Estimates, from a fitted model

Columns: ML-estimated m_e* [m_e]; ML-estimated Debye characteristic temperature [K]; ML-estimated melting point [K]; ML-estimated volume per atom [Å³ per atom]
CsYSe2 | 0.51, 218, 1700, 32.1
LiAl(WS4)2 | 1.75, 223, 1000, 22.7
Ba3GaSe7 | 0.420, 193, 1300, 30.1
YI2 | 1.14, 147, 1100, 35.5
Eu0.2Xe0.8 | 0.73, 77.6, 350, 55.4
K6Rb3MgZn3Br17 | 0.394, 142, 760, 33.7
dicesium selenide (Cs2Se) | 0.308, 114, 920, 44.1
germanium carbide (GeC) | 0.376, 741, 2000, 11.92